Values estimated by a neural network (not simulated directly):

When the (021) surface of CaIn3Sn2 (Cmmm) is calculated with an ML model of the study of adsorption in HSE06+D4 (starting from r2SCAN's structures), the adsorption energy of CO by HSE06+D4 is -0.54 eV.